Machine-learning estimates, not calculations

Within ML-estimated HSE06, an extra Cu atom between lattice sites and F on the O sublattice on neighbouring sites in monoclinic HfO2 (remark: shallow levels aren't counted) is found to have a 0/-2 level, VBM-referenced of 5.37 eV. Pt at a site normally held by C directly beside P occupying one Si site in 3C-SiC was studied in surrogate HSE06 (remark: shallow levels aren't counted), where its +3/+2 thermodynamic level (from VBM) equals 0.02 eV. The Ge_Al-Sr_Al complex in wurtzite AlN in P63mc was studied in estimated HSE06 (remark: shallow levels aren't counted), where its 0/-2 level relative to the VBM equals 5.11 eV. Within ML-HSE06, the Cu_Ga substitutional defect in the first coordination shell of C at a site normally held by N in wurtzite GaN (remark: shallow levels aren't counted) is found to have a (+1/-1) level measured from the valence band maximum of 1.22 eV. Within surrogate hybrid DFT (HSE06), Sn on Si's site next to interstitial vanadium (V, which isn't a vacancy) in diamond cubic Si in Fd-3m (remark: shallow levels aren't counted) is found to have a (+1/+2) double donor level above the valence band of 0.4 eV. Carbon replacing an oxygen atom paired with an extra, interstitial oxygen atom in beta-Ga2O3 in C2/m was studied in surrogate HSE06 (remark: shallow levels aren't counted), where its ε(+4/+2) referenced to the valence band edge equals 1.8 eV.